Neural-network predictions for possibly hypothetical materials:

GaF3 [P63/mmc, #194]; ML-HSE06; predicted minimum vertical gap between the valence and conduction bands 7.71 eV
ordered Cs0.5Rb0.5CO2 [Pnma, #62]; ML-r2SCAN+rVV10; predicted minimum vertical gap between the valence and conduction bands 4.09 eV
TaFeBa2O6 [P21/m, #11]; ML-HSE06; predicted minimum vertical gap between the valence and conduction bands 3.47 eV
Na3Li(CO3)2 [C2/m]; ML-r2SCAN; predicted minimum vertical gap between the valence and conduction bands 5.26 eV
C6H17Na2N3O5S2 [P21, #4]; ML-HSE06; predicted minimum vertical gap between the valence and conduction bands 4.31 eV
Sr2CO4 [Pnma, #62]; ML-HSE06; predicted minimum vertical gap between the valence and conduction bands 6.29 eV
CsKCo2Br8 [C222]; ML-r2SCAN+U+rVV10; predicted minimum vertical gap between the valence and conduction bands 1.18 eV
SnHfC6 [P63mc, #186]; ML-r2SCAN; predicted minimum vertical gap between the valence and conduction bands 1.23 eV
BiCa4AsO [I4mm, #107]; ML-r2SCAN; predicted minimum vertical gap between the valence and conduction bands 1.59 eV
Ga2Sn2O7 [I4/m]; ML-r2SCAN; predicted minimum vertical gap between the valence and conduction bands 2.47 eV
Al6Be4PoSO14 [P21/c, #14]; ML-HSE06; predicted minimum vertical gap between the valence and conduction bands 4.14 eV
LiBe2InS4 [P3m1]; ML-r2SCAN+rVV10; predicted minimum vertical gap between the valence and conduction bands 2.08 eV